Surrogate-model predictions

Immm V3B4(001) on Pa-3 PdAs2(100) by ML-predicted r²SCAN+rVV10 => work of separation 3.22 J/m²
C49 HfGe2(001) deposited on monoclinic MoO2(10-1) by ML-predicted r²SCAN+rVV10 => work of separation 1.46 J/m²
tetragonal SrGa4(101) deposited on rhombohedral NiS(11-20) by ML-predicted r²SCAN+rVV10 => work of separation 1.62 J/m²
hexagonal ZrNi3(10-10) deposited on tetragonal CuInS2(110) by ML-predicted r²SCAN+rVV10 (remark: this method failed a lab check: work of separation) => work of separation 2.18 J/m²
P42/mnm MgF2(100) on Pnma GeSe(001) by ML-predicted r²SCAN+rVV10 => work of separation 0.17 J/m²
BaWO4(001)/Bi(0001) interface by ML-predicted r²SCAN+rVV10 (remark: this method failed a lab check: a work of adhesion's change between two substrates) => work of separation 0.27 J/m²
β-Co(100) deposited on L12 Ni3Si(100) by ML-predicted r²SCAN+rVV10 => work of separation 5.55 J/m²
Ir(001) on B-ended HfB2(0001) (aluminium diboride structure) by ML-predicted r²SCAN+rVV10 (remark: this method has passed no lab check, and failed one on pairs that react) => work of separation 5.4 J/m²
MAX-phase Ti2GaN(10-10) deposited on orthorhombic ScGe(111) by ML-predicted r²SCAN+rVV10 => work of separation 1.43 J/m²
IrO2(100)/Ta(110) interface by ML-predicted r²SCAN+rVV10 (remark: this method has passed no lab check, and failed one on pairs that react) => work of separation 5.5 J/m²
cubic CoAl(110) deposited on cubic Mo3Ga(110) by ML-predicted r²SCAN+rVV10 => work of separation 4.67 J/m²
N-terminated Ta2N(0001)/Pd(001) interface by ML-predicted r²SCAN+rVV10 (remark: this method has passed no lab check, and failed one on pairs that react) => work of separation 2.66 J/m²